- InNi4Pt [F-43m], neutral vacant indium site, In-rich: ML-DFT (r2SCAN) formation energy 2.24 eV
- SnHfO4 [Pmc21]: ML-PBE0 static dielectric constant 14.5
- SnSrS2 [R-3m]: ML-DFT (r2SCAN) shear modulus 31.2 GPa
- Sc2SrBaO5 (0 0 1) [P4/mmm]: ML-DFT (r2SCAN) ionization energy 3.34 eV